an ML model of a dielectric-dependent hybrid + SOC predicts that the Pb₀.₅Sr₀.₅HfO₃/SrSn₀.₂₅Hf₀.₇₅O₃ heterojunction, coherently strained to (001)-oriented NdScO₃ (remark: this method failed a lab check) has an electron barrier from the first layer into the second of 1.2 eV.

an ML model of a dielectric-dependent hybrid + SOC predicts that the β-Ga₁.₇₅In₀.₂₅O₃/β-Ga₁.₅In₀.₅O₃ heterojunction, coherently strained to (001)-oriented β-AlGaO₃ (remark: this method failed a lab check) has an electron barrier from the first layer into the second of -0.2 eV.

an ML model of a dielectric-dependent hybrid + SOC predicts that SrHf0.75Ti0.25O3/BiScO3 on BaZrO3(001) (remark: this method failed a lab check) has an electron barrier from the first layer into the second of -0.5 eV.

an ML model of a dielectric-dependent hybrid + SOC predicts that the Sr₀.₅Ba₀.₅TiO₃/AgNbO₃ heterojunction, coherently strained to (001)-oriented KTaO₃ (remark: this method failed a lab check) has an electron barrier from the first layer into the second of -0.5 eV.

an ML model of a dielectric-dependent hybrid + SOC predicts that β-Al0.75Ga1.25O3/β-Al1.5Ga0.5O3 on β-Al0.5In0.5GaO3(001) (remark: this method failed a lab check) has an electron barrier from the first layer into the second of 0.6 eV.

an ML model of a dielectric-dependent hybrid + SOC predicts that the β-Al₁.₂₅In₀.₂₅Ga₀.₅O₃/β-Ga₁.₇₅Al₀.₂₅O₃ heterojunction, coherently strained to (2̄01)-oriented β-Al₁.₂₅Ga₀.₇₅O₃ (remark: this method failed a lab check) has an electron barrier from the first layer into the second of -0.6 eV.

an ML model of a dielectric-dependent hybrid + SOC gives the LaLu₀.₂₅Al₀.₇₅O₃/NaSbO₃ heterojunction, coherently strained to (001)-oriented SrZrO₃ (remark: this method failed a lab check) an electron barrier from the first layer into the second of -3.8 eV.

an ML model of a dielectric-dependent hybrid + SOC predicts that the Ag₀.₅K₀.₅SbO₃/LaGaO₃ heterojunction, coherently strained to (001)-oriented SrHf₀.₅Sn₀.₅O₃ (remark: this method failed a lab check) has an electron barrier from the first layer into the second of 3.7 eV.

an ML model of a dielectric-dependent hybrid + SOC gives SrTiO3/PbSnO3 on BaTiS3(001) (remark: this method failed a lab check) an electron barrier from the first layer into the second of 0.0 eV.

an ML model of a dielectric-dependent hybrid + SOC gives the La₀.₅Bi₀.₅Sc₀.₅In₀.₅O₃/NaSbO₃ heterojunction, coherently strained to (001)-oriented LaInO₃ (remark: this method failed a lab check) an electron barrier from the first layer into the second of -2.6 eV.

an ML model of a dielectric-dependent hybrid + SOC gives the KNbO₃/NaSb₀.₅Ta₀.₅O₃ heterojunction, coherently strained to (001)-oriented SrTiO₃ (remark: this method failed a lab check) an electron barrier from the first layer into the second of 1.8 eV.

an ML model of a dielectric-dependent hybrid + SOC gives the Sr₀.₅Pb₀.₅Zr₀.₂₅Hf₀.₇₅O₃/BaTi₀.₂₅Zr₀.₇₅O₃ heterojunction, coherently strained to (001)-oriented PbZr₀.₂₅Ti₀.₇₅O₃ (remark: this method failed a lab check) an electron barrier from the first layer into the second of -0.8 eV.

an ML model of a dielectric-dependent hybrid + SOC gives the BiSc₀.₇₅Al₀.₂₅O₃/SrSn₀.₂₅Hf₀.₇₅O₃ heterojunction, coherently strained to (001)-oriented BaZrO₃ (remark: this method failed a lab check) an electron barrier from the first layer into the second of 2.1 eV.

an ML model of a dielectric-dependent hybrid + SOC predicts that the β-Ga₀.₇₅Al₁.₂₅O₃/β-Ga₀.₅Al₁.₅O₃ heterojunction, coherently strained to (010)-oriented β-In₀.₂₅Ga₁.₇₅O₃ (remark: this method failed a lab check) has an electron barrier from the first layer into the second of 0.2 eV.

an ML model of a dielectric-dependent hybrid + SOC predicts that the β-In₀.₅Al₁.₅O₃/β-Ga₀.₇₅Al₁.₂₅O₃ heterojunction, coherently strained to (001)-oriented β-Ga₂O₃ (remark: this method failed a lab check) has an electron barrier from the first layer into the second of 0.3 eV.

an ML model of a dielectric-dependent hybrid + SOC gives β-Al0.75In0.25GaO3/β-Al1.25Ga0.75O3 on β-Ga2O3(001) (remark: this method failed a lab check) an electron barrier from the first layer into the second of 0.7 eV.